At the ML-r2SCAN+rVV10 level, a neutral Zn vacancy in ZnSeO3·H2O (P21/c) (Zn-rich) shows an energy of formation of 6.16 eV.